Estimates for ideal, clean interfaces

cubic ScSb(100) with a tetragonal Pt₃Ge(211) overlayer / surrogate r²SCAN+rVV10 / separation work 2.24 J/m2